# Properties predicted by machine learning for known or invented materials (not calculations)

| crystal | space group | system | method | remark | result |
|---|---|---|---|---|---|
| PdSi–4H-SiC (000-1) interface | - | - | ML-r2SCAN with HSE06 band edges | this method failed a lab check | n-type Schottky barrier 1.7 eV |
| Be7SiN6 | P-3m1 | beryllium vacancy | ML-r2SCAN with HSE06 band edges | further charges may be stable | ε(0/+1) − E_v 0.5 eV |
| AuHf15O32 | P1 | - | ML-r2SCAN+rVV10, averaged at 300 K | - | ⟨m_h*⟩ 10 m_0 |
| amorphous Ge6As36Se58 | - | - | ML-r2SCAN+rVV10 | a learned potential made the glass | formation energy relative to the pure elements -0.1 eV/atom |
| Hf (10-11) on NdB6 (111) | - | - | ML-r2SCAN+rVV10 | this method failed a lab check | work of separation 3.5 J/m² |
| amorphous Ba32Ge26As21Si21 oxide | - | - | ML-r2SCAN with HSE06's shift | a learned potential made the glass; this method failed a lab check | predicted Tauc band gap 4.9 eV |
| AlP–In0.1875Ga0.8125As0.4375P0.5625 heterointerface, (001) orientation, at the in-plane lattice constant of GaAs | - | - | ML-HSE06+SOC | this method failed a lab check | VBO (AlP relative to In0.1875Ga0.8125As0.4375P0.5625) -0.7 eV |
| Th3OsSe2 | C2/m | - | ML-r2SCAN | - | bulk modulus B_0 86 GPa |
| amorphous (In2O3)0.496(Ga2O3)0.214(ZnO)0.291 | - | - | ML-r2SCAN+rVV10 | a learned potential made the glass | volumetric mass density 6.3 g/cm3 |
| Nb2InTe | P63/mmc | - | ML-r2SCAN | - | electron-phonon resistivity at 300 K 55 micro-ohm cm |
| Ba4Cd(CN2)4Cl2 | P21/c | (010) surface, from the bulk band edges | ML-r2SCAN | - | ionisation energy 5.3 eV |
| K3ScCl6 | P21/c | - | ML-r2SCAN | - | high-frequency dielectric constant 2.6 |